Please note that all values here are machine-learned estimates of the indicated method's results, not actual calculations or measurements. Some random noise has been added.

System: the 1NN complex of Cl at a site normally held by Se with substitutional Re on the Mo site in single-layer MoSe$_{2}$; functional: surrogate HSE06; pair stabilization energy (energy saved by combining two neutral defects into a neutral complex): about 1.03 eV.
Turning to a vacancy with one Se and one C on neighbouring lattice sites in α-germanium (remark: all defects neutral), the surrogate HSE06 cumulative binding energy amounts to 2.35 eV.
The short answer is that the surrogate HSE06 E_bind (energy released on pairing) for neutral defects for Be on Si's site next to Na on Ge's site in zinc-blende SiGe (F-43m, an ordered alloy) is about 1.9 eV.
Note that the surrogate HSE06 binding energy (positive if they attract) (between neutral defects) for yttrium at the aluminum position neighboring palladium in an interstitial position (Y_Al–Pd_i) in alpha-aluminum oxide (R-3c) is 1.1 eV.
If you need the segregation energy (energy change on moving the dopant from inside the semiconductor to its most stable interface site) for an interface between PdGe and Ge(111) containing one Te atom in place of a host Ge atom (remark: an idealized interface), surrogate r2SCAN gives about -2.79 eV.
Result for a film of NiAl(110) on NbN(001) with a sheet density of 8.6e14 S atoms per cm² at the interface (remark: this method has passed no lab check, and failed one on pairs that react), surrogate r²SCAN+rVV10 level, work of adhesion (energy per area to part the interface into relaxed surfaces, leaving the impurity where the energy is lower): 2.1 J/m².
